ML-DFT-r2SCAN gives Ta2O3F3 in Pmmn a bulk elastic modulus of 154 GPa.
ML-r²SCAN+rVV10 gives PuIO₃ in P4mm a bulk elastic modulus of 56 GPa.
ML-r²SCAN+U gives Mg₅SnO₄(BO₃)₂ in Pnma a bulk elastic modulus of 147 GPa.
ML-r²SCAN+rVV10 gives Li₂₉CdZnO(CN₂)₁₅(NH₂) in Cm a bulk elastic modulus of 50 GPa.
ML-DFT-r2SCAN gives CsNbY₂O₆ in Pmn2₁ a bulk elastic modulus of 103 GPa.
ML-DFT-r2SCAN gives Cs₂La₂HfS₆ in C2/m a bulk elastic modulus of 30 GPa.
ML-DFT-r2SCAN gives TlAgO(SeO4) in C2/c a bulk elastic modulus of 57 GPa.
ML-DFT-r2SCAN predicts that La₂Pd₃Al₂ in C2/m has a bulk elastic modulus of 86 GPa.